the junction between InGaP (In fraction 0.5) and Al0.375Ga0.625As0.9375P0.0625, strained to In0.1875Ga0.8125As (110) was studied in ML-HSE06 with spin–orbit coupling (remark: this method failed a lab check), where its ΔEv (In0.5Ga0.5P relative to Al0.375Ga0.625As0.9375P0.0625) equals -0.25 eV.
Within ML-HSE06 with spin–orbit coupling, the junction between SiGe (Ge fraction 0.21875) and SiGe (Ge fraction 0.75), strained to Si0.75Ge0.25 (110) (remark: this method failed a lab check) is found to have a ΔEv (Si0.78125Ge0.21875 relative to Si0.25Ge0.75) of -0.55 eV.
Within ML-HSE06 with spin–orbit coupling, the junction between Al0.875Ga0.125As0.9375Sb0.0625 and InP, strained to Zn0.875Cd0.125Se (001) (remark: this method failed a lab check) is found to have a ΔEv (Al0.875Ga0.125As0.9375Sb0.0625 relative to InP) of 0.00 eV.
the junction between In0.5Al0.25Ga0.25P and AlGaP (Al fraction 0.25), strained to GaAs (110) was studied in ML-HSE06 with spin–orbit coupling (remark: this method failed a lab check), where its ΔEv (In0.5Al0.25Ga0.25P relative to Al0.25Ga0.75P) equals -0.13 eV.
Within ML-HSE06 with spin–orbit coupling, the junction between AlGaN (Al fraction 0.25) and MgZnO (Mg fraction 0.3125), strained to ZnO (10−10) (remark: this method failed a lab check) is found to have a ΔEv (Al0.25Ga0.75N relative to Mg0.3125Zn0.6875O) of 0.14 eV.
In0.4375Al0.5625As/In0.9375Al0.0625As on Al0.375Ga0.625Sb(001) was studied in ML-HSE06 with spin–orbit coupling (remark: this method failed a lab check), where its ΔEv (In0.4375Al0.5625As relative to In0.9375Al0.0625As) equals -0.08 eV.
the junction between GaP and In0.4375Ga0.5625As0.75Sb0.25, strained to InP (110) was studied in ML-HSE06 with spin–orbit coupling (remark: this method failed a lab check), where its ΔEv (GaP relative to In0.4375Ga0.5625As0.75Sb0.25) equals -0.45 eV.
Within ML-HSE06 with spin–orbit coupling, Al0.125Ga0.875As0.75Sb0.25/In0.375Al0.4375Ga0.1875P on Al0.125Ga0.875As0.75Sb0.25(001) (remark: this method failed a lab check) is found to have a ΔEv (Al0.125Ga0.875As0.75Sb0.25 relative to In0.375Al0.4375Ga0.1875P) of 0.79 eV.
In0.5Ga0.5P/AlP0.25Sb0.75 on InP(001) was studied in ML-HSE06 with spin–orbit coupling (remark: this method failed a lab check), where its ΔEv (In0.5Ga0.5P relative to AlP0.25Sb0.75) equals -0.45 eV.
Within ML-HSE06 with spin–orbit coupling, the junction between InAlP (In fraction 0.25) and In0.5Al0.4375Ga0.0625As, strained to Hg0.5625Zn0.4375S0.5Se0.5 (110) (remark: this method failed a lab check) is found to have a ΔEv (In0.25Al0.75P relative to In0.5Al0.4375Ga0.0625As) of -0.50 eV.
InAs0.625P0.375/GaAs0.3125Sb0.6875 on In0.25Ga0.75Sb(001) was studied in ML-HSE06 with spin–orbit coupling (remark: this method failed a lab check), where its ΔEv (InAs0.625P0.375 relative to GaAs0.3125Sb0.6875) equals -0.55 eV.
Within ML-HSE06 with spin–orbit coupling, the junction between ZnCdSe (Zn fraction 0.625) and InAlAs (In fraction 0.75), strained to InP (001) (remark: this method failed a lab check) is found to have a ΔEv (Zn0.625Cd0.375Se relative to In0.75Al0.25As) of -0.76 eV.
In0.4375Al0.5625As/In0.8125Ga0.1875P on InP(001) was studied in ML-HSE06 with spin–orbit coupling (remark: this method failed a lab check), where its ΔEv (In0.4375Al0.5625As relative to In0.8125Ga0.1875P) equals 0.09 eV.
Within ML-HSE06 with spin–orbit coupling, CdS0.375Se0.625/In0.5625Ga0.4375As0.375Sb0.625 on Zn0.5Mg0.5Se(001) (remark: this method failed a lab check) is found to have a ΔEv (CdS0.375Se0.625 relative to In0.5625Ga0.4375As0.375Sb0.625) of -1.68 eV.
the junction between In0.3125Al0.6875As0.9375P0.0625 and In0.0625Al0.9375As0.5625Sb0.4375, strained to GaAs (110) was studied in ML-HSE06 with spin–orbit coupling (remark: this method failed a lab check), where its ΔEv (In0.3125Al0.6875As0.9375P0.0625 relative to In0.0625Al0.9375As0.5625Sb0.4375) equals -0.50 eV.
the junction between GaAs and InAlAs (In fraction 0.8125), strained to InAs0.375P0.625 (001) was studied in ML-HSE06 with spin–orbit coupling (remark: this method failed a lab check), where its ΔEv (GaAs relative to In0.8125Al0.1875As) equals 0.29 eV.
Within ML-HSE06 with spin–orbit coupling, the junction between InGaAs (In fraction 0.5) and AlGaSb (Al fraction 0.1875), strained to GaSb (001) (remark: this method failed a lab check) is found to have a ΔEv (In0.5Ga0.5As relative to Al0.1875Ga0.8125Sb) of -0.32 eV.
Within ML-HSE06 with spin–orbit coupling, InAs/In0.3125Al0.6875As0.25Sb0.75 on InAs(001) (remark: this method failed a lab check) is found to have a ΔEv (InAs relative to In0.3125Al0.6875As0.25Sb0.75) of -0.28 eV.
the junction between InAsP (P fraction 0.5) and GaAsSb (Sb fraction 0.9375), strained to GaSb (001) was studied in ML-HSE06 with spin–orbit coupling (remark: this method failed a lab check), where its ΔEv (InAs0.5P0.5 relative to GaAs0.0625Sb0.9375) equals -0.66 eV.
the junction between In0.9375Al0.0625As0.875Sb0.125 and ZnSeTe (Te fraction 0.9375), strained to InAs (001) was studied in ML-HSE06 with spin–orbit coupling (remark: this method failed a lab check), where its ΔEv (In0.9375Al0.0625As0.875Sb0.125 relative to ZnSe0.0625Te0.9375) equals 0.22 eV.
Within ML-HSE06 with spin–orbit coupling, the junction between InGaSb (In fraction 0.75) and Al0.8125Ga0.1875As0.5Sb0.5, strained to In0.25Al0.75Sb (001) (remark: this method failed a lab check) is found to have a ΔEv (In0.75Ga0.25Sb relative to Al0.8125Ga0.1875As0.5Sb0.5) of 0.49 eV.
Al0.25Ga0.75Sb/In0.125Al0.8125Ga0.0625As on Ge(110) was studied in ML-HSE06 with spin–orbit coupling (remark: this method failed a lab check), where its ΔEv (Al0.25Ga0.75Sb relative to In0.125Al0.8125Ga0.0625As) equals 1.48 eV.
Within ML-HSE06 with spin–orbit coupling, the junction between SiGe (Ge fraction 0.53125) and Cd0.25Mg0.75S0.75Se0.25, strained to GaAs (001) (remark: this method failed a lab check) is found to have a ΔEv (Si0.46875Ge0.53125 relative to Cd0.25Mg0.75S0.75Se0.25) of 2.11 eV.
Within ML-HSE06 with spin–orbit coupling, the junction between SiGe (Ge fraction 0.625) and SiSn (Sn fraction 0.0625), strained to Si (110) (remark: this method failed a lab check) is found to have a ΔEv (Si0.375Ge0.625 relative to Si0.9375Sn0.0625) of 0.40 eV.
the junction between InGaAs (In fraction 0.375) and Al0.125Ga0.875As0.25P0.75, strained to GaAs (001) was studied in ML-HSE06 with spin–orbit coupling (remark: this method failed a lab check), where its ΔEv (In0.375Ga0.625As relative to Al0.125Ga0.875As0.25P0.75) equals 0.43 eV.
the junction between Ge and CdMgSe (Cd fraction 0.0625), strained to GaAs (110) was studied in ML-HSE06 with spin–orbit coupling (remark: this method failed a lab check), where its ΔEv (Ge relative to Cd0.0625Mg0.9375Se) equals 2.17 eV.
Within ML-HSE06 with spin–orbit coupling, the junction between InAs and AlGaSb (Al fraction 0.875), strained to AlAs0.3125Sb0.6875 (001) (remark: this method failed a lab check) is found to have a ΔEv (InAs relative to Al0.875Ga0.125Sb) of -0.33 eV.
Within ML-HSE06 with spin–orbit coupling, the junction between Ge and GaAsP (P fraction 0.875), strained to AlAs0.625P0.375 (001) (remark: this method failed a lab check) is found to have a ΔEv (Ge relative to GaAs0.125P0.875) of 0.95 eV.
Within ML-HSE06 with spin–orbit coupling, the junction between CdSTe (Te fraction 0.4375) and InGaAs (In fraction 0.75), strained to ZnTe (001) (remark: this method failed a lab check) is found to have a ΔEv (CdS0.5625Te0.4375 relative to In0.75Ga0.25As) of -0.49 eV.
the junction between InAlP (In fraction 0.25) and Si0.125Ge0.75Sn0.125, strained to Ge (110) was studied in ML-HSE06 with spin–orbit coupling (remark: this method failed a lab check), where its ΔEv (In0.25Al0.75P relative to Si0.125Ge0.75Sn0.125) equals -1.61 eV.
the junction between InAlP (In fraction 0.6875) and InPSb (Sb fraction 0.125), strained to InP (001) was studied in ML-HSE06 with spin–orbit coupling (remark: this method failed a lab check), where its ΔEv (In0.6875Al0.3125P relative to InP0.875Sb0.125) equals -0.40 eV.
In0.8125Ga0.1875As/In0.4375Al0.375Ga0.1875As on InAs(001) was studied in ML-HSE06 with spin–orbit coupling (remark: this method failed a lab check), where its ΔEv (In0.8125Ga0.1875As relative to In0.4375Al0.375Ga0.1875As) equals 0.06 eV.